Values estimated by a neural network for real and hypothetical materials

[ML-r2SCAN+rVV10] Ccce AuSn4(110) on Fm-3m TiN(100) (remark: this method failed a lab check): interface separation energy = 1.0 J/m2
[ML-r2SCAN+rVV10] trigonal SiO2(01-11)/FeSi2(110) interface (remark: this method failed a lab check): interface separation energy = 1.8 J/m2